These calculated values have been blurred a little, so none is exact.

Evaluating the band offset shift (Ge − Si0.25Ge0.75) for interstitial oxygen at the interface of germanium grown on (001)-oriented Si0.25Ge0.75 (sheet concentration of 0.79×10¹⁴ atoms/cm²) (remark: the alloy is an ordered stand-in) with approximate r2SCAN gives about -0.01 eV.
If you need the segregation energy per point defect for a Σ = 19 (331) copper grain boundary with a substitutional sulfur solute on the compact site, approximate LDA (Quantum ESPRESSO, on a learned potential's structure, mesh ang: 32) gives -0.46 eV.
As for a fluorine-for-oxygen substitution neighboring a hafnium-for-yttrium substitution in C-type yttria, the E(d = 5.23 Å) − E(nearest pair) for q = +2 (lowest found) with approximate r2SCAN comes out at -0.21 eV.
The approximate HSE06 functional places the shift in the band lineup of Ge with respect to Si for interstitial oxygen at the interface of germanium grown on (110)-oriented silicon (sheet concentration of 1.59×10¹⁴ atoms/cm²) at about 0.0 eV.
As for boron replacing silicon at site 4 (surrounded by 1 Ni and 4 Si) in atomic plane 3 of sample 1 of an amorphous Ni0.50Si0.50 contact on silicon, the segregation energy with respect to a bulk site with approximate r2SCAN (VASP, relaxed) comes out at 0.07 eV.
Q: What is the approximate HSE06 partitioning energy (bulk Si minus bulk Si0.75Ge0.25) for interstitial bromine at the interface of silicon grown on (001)-oriented Si0.75Ge0.25 (sheet concentration of 1.66×10¹⁴ atoms/cm²) (remark: the alloy is an ordered stand-in)? A: about 0.12 eV.
For the vacancy formation energy E_f of vanadium migration by the vacancy mechanism in W (Im-3m, bcc, on W's site, paired with a vacancy of W), approximate r2SCAN yields about 4.1 eV.
In approximate HSE06, the metastable (3-/4-) charge transition level below the CBM associated with a gallium-for-hafnium substitution neighboring a tantalum-for-hafnium substitution in monoclinic HZO (HfZrO4) (Pc, monoclinic, ordered alloy phase) (remark: some electrons of Ga_Hf–Ta_Hf(-4) may be the host's own; the host may rearrange around Ga_Hf–Ta_Hf(-4)) is 0.3 eV.
In the case of substitutional Zn on Ge or Si sites at the Si0.5Ge0.5/Si(110) interface (sheet concentration of 1.19×10¹⁴ atoms/cm²) (remark: the alloy is an ordered stand-in), the energy of segregation from the silicon interior to the interface from approximate HSE06 is -0.54 eV.
With approximate HSE06, the binding energy of the complex for neutral pair from neutral constituents (positive means attraction) for a silicon-for-gallium substitution neighboring hydrogen at an interstitial site in zinc-blende gallium(III) phosphide is about 2.13 eV.
Property: (+/0) charge transition level above the VBM; system: Fe on Ti's site next to a vacancy of O in tetragonal SrTiO3 (I4/mcm) (remark: sensitive to the host's soft mode; the perfect host can distort, which the reference lacks); approximate HSE06 value: about 2.9 eV.
For a calcium-for-gallium substitution neighboring a nitrogen vacancy in wurtzite gallium(III) nitride (P63mc, hexagonal), approximate HSE06 gives the binding energy of the complex for Ca_Ga[0] + V_N[2+] ⇌ (Ca_Ga-V_N)[2+] (positive means attraction) as about 2.4 eV.
For B in place of Ga at the interface of InAs on GaSb(001) (1.33×10¹⁴ per cm²), the interfacial segregation energy relative to bulk GaSb at the approximate HSE06 level of theory is 0.0 eV.
Approximate r2SCAN | zirconium hopping between interstitial positions in α-quartz germania (4+ charge state) | migration barrier Em in the [0 0 1] direction | 0.7 eV
The approximate r2SCAN (VASP, unrelaxed, k points: 4, spin orbit: False) functional places the segregation energy with respect to a bulk site for Sn for Si in plane 1 (site 2, with 3 Hf and 3 Si as neighbours) at a contact of amorphous Hf0.50Si0.50 on Si, sample 3 at 0.24 eV.
